Estimated by a model fitted to DFT

Q: What does surrogate HSE06 give for Y_Cd–V_Cd pair carrying total charge -1 in CdTe (space group F-43m) (zinc-blende)?
A: The kinetic barrier to long-range diffusion is 1.31 eV.

Task: estimate the surrogate r2SCAN result for interstitial Pt atoms in the +2 charge state in tetragonal ZrO2.
Answer: kinetic barrier to long-range diffusion 2.43 eV

Task: estimate the ML-estimated HSE06 result for Be on the Ga site paired with a P atom occupying a Ga site in wurtzite GaN (space group P63mc).
Answer: complex binding energy with E_F at the valence band's top 0.6 eV

Task: estimate the ML-predicted HSE06 result for interstitial Se diffusion in GeO2 (space group P3121) (α-quartz, charge +2).
Answer: migration barrier 0.92 eV

Task: estimate the estimated HSE06 result for a complex of Y substituting for Al and Sr at a site normally held by Al at nearest-neighbour separation in rhombohedral LaAlO3.
Answer: pair binding energy (Sr_Al(+2) + Y_Al(+1) → Sr_Al–Y_Al(+3)) -0.06 eV

Task: estimate the ML-estimated HSE06 result for interstitial Hf carrying total charge +4 in bixbyite Sc2O3.
Answer: migration energy 2.34 eV

Q: What does ML-predicted r2SCAN give for vacancy-mediated Ru_Ti (V_Ti partner) in TiC (space group Fm-3m) (rock-salt)?
A: The migration energy is 5.13 eV.

Q: What does ML-estimated r2SCAN give for the Cr_Cu–V_Cu complex in Cu (fcc)?
A: The migration enthalpy is 0.73 eV.

Task: estimate the surrogate HSE06 result for a complex of K in place of one Hf atom and Ta replacing a Hf atom in monoclinic HfO2 (space group P21/c).
Answer: binding energy with the Fermi level at mid-gap 0.94 eV

Q: What does ML-HSE06 give for the nearest-neighbour configuration of the Si_i defect and Ni at an interstitial site in silicon?
A: The neutral-state association energy is 0.79 eV.

Q: What does ML-predicted HSE06 give for the Fe_Si substitutional defect directly beside Te at a site normally held by N in beta-Si3N4 (space group P63/m)?
A: The association energy for Fe_Si(0) + Te_N(+1) → Fe_Si–Te_N(+1) is 1.73 eV.

Q: What does ML-estimated HSE06 give for a nearest-neighbor pair of a Mn atom occupying a Ge site and As substituting for Ge in diamond-cubic Ge (space group Fd-3m)?
A: The binding energy (positive if they attract) (Fermi level at the conduction band's bottom) is 0.73 eV.